| formula | symmetry | system | functional | remark | result |
|---|---|---|---|---|---|
| VTe2/ML BiOCl contact | - | - | ML-r2SCAN+rVV10 with HSE06 band edges | this method failed a lab check | Schottky barrier Φn 0.2 eV |
| orthorhombic CsLaZnTe3 | #63 | Pd_Zn | an ML model of the study of a defect (r2SCAN, against HSE06's band edges, with one trapped carrier's self-interaction removed) | further charges may be stable | ΔHf of the defect at EF = E_VBM + Eg/2 in its most favorable growth limit 0.6 eV |
| amorphous Hf-La-O-N (cation ratio Hf:La = 72:28, N/(N+O) = 0.5) | - | - | ML-r2SCAN with HSE06's shift | a learned potential made the glass; this method failed a lab check | predicted Tauc gap 3.2 eV |
| K2NdAl2VO7 | P-1 | (010) surface, from the bulk band edges | ML-r2SCAN+U | 4f levels left out | ionization potential (IP) 2.6 eV |
| monoclinic NaAsP2Se6 | #6 | - | ML-r2SCAN+rVV10 | - | G 10 GPa |
| film of Cr(110) on Fe2P-type Pd2Si(10−11) | - | - | ML-r2SCAN+rVV10 | this method failed a lab check | work of separation 3.3 J m⁻² |
| HfSn3O8 | P2 | - | ML-r2SCAN+rVV10 | - | isotopically pure average lattice thermal conductivity at room temperature (r2SCAN, BTE) 19 W/m-K |
| monoclinic Ca2CO4 | #14 | - | ML-hybrid DFT (HSE06) | - | optical dielectric constant 2.9 |
| cubic ordered In0.25Al0.75As | #215 | N_As, under the most favorable growth conditions for the defect | ML-r2SCAN with HSE06 band edges | further charges may be stable | ΔHf (EF = E_VBM + Eg/2) 2.0 eV |
| rhombohedral Pd2Cu3Nb4Sn(0001) surface | #160 | - | an ML model of the study of adsorption in HSE06+D4 (starting from r2SCAN's structures) | - | HSE06+D4 adsorption energy of oxygen 0.9 eV |
| monoclinic Tl6Zn2Hg4Pb3Se12 | #5 | - | ML-r2SCAN+rVV10 | - | hole effective mass 0.7 mₑ |
| Re3B/CdS(10-10) interface | - | - | ML-r2SCAN with HSE06 band edges | this method failed a lab check | Schottky barrier Φn 0.1 eV |